Q: What does ML-r2SCAN give for triclinic C6H10FNO4 (space group P-1)?
A: The phonon zero-point energy EZP is 209 meV/atom.

Task: estimate the ML-r2SCAN shifted to the HSE06 gap result for MgAuScO3 (space group R3m).
Answer: no(589 nm) 2.5

Task: estimate the ML-HSE06 with spin–orbit coupling result for the ZnCdSe (Zn content 37.5%)–In0.4375Al0.1875Ga0.375As0.75Sb0.25 heterointerface on GaAs(110).
Answer: estimated band gap of Zn0.375Cd0.625Se 1.6 eV

Q: What does ML-r2SCAN+rVV10 give for orthorhombic La3PSe2 (space group Immm)?
A: The electronic density of states at the Fermi level N(EF) is 0.44 per eV per atom.

Task: estimate the ML-r2SCAN result for TiIr6B6 (space group Immm).
Answer: electronic DOS g(EF) 0.28 per eV per atom

Task: estimate the ML-r2SCAN result for tetragonal Pd2Y (space group I4/mmm).
Answer: spin-orbit-corrected cohesive energy E_coh 5.0 eV/atom

Task: estimate the ML-r2SCAN+U result for orthorhombic Eu2OCl2 (space group Ibam).
Answer: Weiss constant θ 10 K

Q: What does ML-r2SCAN give for trigonal EuMg7As7Pt7Rh7 (space group P3)?
A: The imaginary dielectric function ε2 (interband only) at 0.5 eV is 53.